Machine-learning estimates, not calculations

Formula & Space group & System & Theory & Migration barrier [eV] \\
\hline
SiC & P63mc & phosphorus migration by the interstitial mechanism, 4H, charge +1 & estimated r2SCAN & 1.73 \\